Estimated by a model fitted to DFT

surrogate r²SCAN+rVV10 gives LaZn5(11-21) [P6/mmm] grown on Nb2Se(001) [C2/m] a work of interfacial separation of 1.49 J m-2.

surrogate r²SCAN+rVV10 predicts that KErS2(0001) [R-3m] grown on Mg2Ge(111) [Fm-3m] has a work of interfacial separation of 0.29 J m-2.

surrogate r²SCAN+rVV10 predicts that Li(110) on MnP-type NiGe(111) (remark: this method has passed no lab check, and failed one on pairs that react) has a work of separation (WoS) of 2.01 J m-2.

surrogate r²SCAN+rVV10 predicts that P63/mmc NbSe2(0001) on Pnma NiGe(001) has a work of interfacial separation of 1.2 J m-2.

surrogate r²SCAN+rVV10 gives CoPt(100) [P4/mmm] grown on Mg2Si(111) [Fm-3m] (remark: this method failed a lab check: work of separation) a work of interfacial separation of 2.97 J m-2.

surrogate r²SCAN+rVV10 gives MgAu(111) [Pm-3m] grown on LaMg2(111) [Fd-3m] a work of interfacial separation of 2.29 J m-2.

surrogate r²SCAN+rVV10 gives Mo(110) [Im-3m] grown on Fe3Si(100) [Fm-3m] a work of interfacial separation of 4.87 J m-2.

surrogate r²SCAN+rVV10 predicts that Cmcm AgCuS(010) on Pnma PrScO3(100) has a work of interfacial separation of 0.8 J m-2.

surrogate r²SCAN+rVV10 predicts that P42/mnm MgSb2O6(001) on Imm2 SrSi6N8(100) has a work of interfacial separation of 3.91 J m-2.

surrogate r²SCAN+rVV10 predicts that SnSe2(0001) [P-3m1] grown on Lu2Si2O7(010) [C2/m] has a work of interfacial separation of 0.47 J m-2.

surrogate r²SCAN+rVV10 predicts that Cd(0001) [P6_3/mmc] grown on Cr3C(010) [Pnma] has a work of interfacial separation of 2.82 J m-2.

surrogate r²SCAN+rVV10 gives TiH2(101) [I4/mmm] grown on RbLuSe2(10-11) [R-3m] (remark: this method failed a lab check: work of separation) a work of interfacial separation of 0.31 J m-2.

surrogate r²SCAN+rVV10 gives SrSi6N8(010) [Imm2] grown on Mg2Sn(111) [Fm-3m] a work of interfacial separation of 1.09 J m-2.

surrogate r²SCAN+rVV10 gives YbSi2(10-11) [P6/mmm] grown on TaON(100) [P2_1/c] (remark: this method failed a lab check: work of separation) a work of interfacial separation of 1.32 J m-2.

surrogate r²SCAN+rVV10 gives Al(001) on MoN-terminated δ-MoN-type MoN(11−20) (remark: this method has passed no lab check, and failed one on pairs that react) a work of separation (WoS) of 3.31 J m-2.

surrogate r²SCAN+rVV10 predicts that Pd2Ge(10-10) [P-62m] grown on ZnS(110) [F-43m] (remark: this method failed a lab check: work of separation) has a work of interfacial separation of 1.07 J m-2.

surrogate r²SCAN+rVV10 gives Pd(100) [Fm-3m] grown on Cu2CdSnS4(001) [I-42m] (remark: this method failed a lab check: work of separation) a work of interfacial separation of 1.63 J m-2.

surrogate r²SCAN+rVV10 gives R-3m RbLaO2(10-14) on P21/m HfSe3(001) a work of interfacial separation of 0.51 J m-2.

surrogate r²SCAN+rVV10 predicts that Ru5Si3(010) [Pbam] grown on Pt3Si(11-1) [C2/m] has a work of interfacial separation of 3.94 J m-2.

surrogate r²SCAN+rVV10 gives PtCoO2(0001) [R-3m] grown on FeNi(001) [P4/mmm] a work of interfacial separation of 6.48 J m-2.

surrogate r²SCAN+rVV10 gives TaS2(0001) [P6_3/mmc] grown on CsAgO(110) [I4/m] (remark: this method failed a lab check: work of separation) a work of interfacial separation of 0.49 J m-2.

surrogate r²SCAN+rVV10 gives AlTi4N3(0001) [P6_3/mmc] grown on NaInS2(10-14) [R-3m] (remark: this method failed a lab check: work of separation) a work of interfacial separation of 2.93 J m-2.

surrogate r²SCAN+rVV10 gives TiSi2(010) [Cmcm] grown on Nb3Sn(100) [Pm-3n] a work of interfacial separation of 3.51 J m-2.

surrogate r²SCAN+rVV10 gives TiAl(101) on β-NaFeO2-type LiGaO2(100) (remark: this method failed a lab check: a work of adhesion's change between two substrates) a work of separation (WoS) of 2.45 J m-2.